A fitted model's guesses for possibly hypothetical materials.

At the ML-r²SCAN+rVV10 level, the (100) surface of SrCa3Ni [P-1] shows a surface energy per unit area of 0.50 J/m².

According to ML-r²SCAN, ordered PtIn0.5Ga0.5(0001) surface [P-6m2, hexagonal] has a surface energy per unit area of 1.23 J/m².

According to ML-r²SCAN, the (1 1 3) surface plane of ScZr9Ga2 intermetallic [P4/mmm, tetragonal] has a surface energy per unit area of 1.73 J/m².

At the ML-r²SCAN level, the (1 0 2) surface plane of titanium tantalum boride TiTaB2 [Pmc21, orthorhombic] shows a surface energy per unit area of 3.39 J/m².

According to ML-r²SCAN, the (0 0 1) surface plane of Fe3In intermetallic [I4/mmm, tetragonal] has a surface energy per unit area of 1.44 J/m².

At the ML-r²SCAN level, the (100) surface of YRuAsO [P4/nmm] shows a surface energy per unit area of 1.52 J/m².

According to ML-r²SCAN+rVV10, the (114) surface of Zn4Te3S [P-4m2] has a surface energy per unit area of 0.45 J/m².

At the ML-r²SCAN level, the (11-4) surface of Sn9Si6OS2 [C2/m] shows a surface energy per unit area of 0.57 J/m².

At the ML-r²SCAN level, the (001) surface of Ba4Hf3TiO12 [I4mm] shows a surface energy per unit area of 1.13 J/m².

According to ML-r²SCAN, the (0 0 1) surface plane of titanium carbide Ti3C2 [Immm, orthorhombic] has a surface energy per unit area of 2.28 J/m².

At the ML-r²SCAN level, sodium hexafluorotantalate(2 1 1) surface [P42/mcm, tetragonal] shows a surface energy per unit area of 0.20 J/m².

According to ML-r²SCAN, the (2 0 1) surface plane of Mg2AgSn intermetallic [P4/mmm, tetragonal] has a surface energy per unit area of 0.60 J/m².

According to ML-r²SCAN+rVV10, the (001) surface of CsRbAu2Se2 [Amm2] has a surface energy per unit area of 0.27 J/m².

According to ML-r²SCAN, the (21-30) surface of Sr5Si3 [P31] has a surface energy per unit area of 0.65 J/m².

According to ML-r²SCAN, the (0 0 1) surface plane of tin nickel aluminum boride Sn2Ni7Al2B8 [Imm2, orthorhombic] has a surface energy per unit area of 0.73 J/m².

According to ML-r²SCAN, the (101) surface of LiFe3Ni3SiP3 [Amm2] has a surface energy per unit area of 1.50 J/m².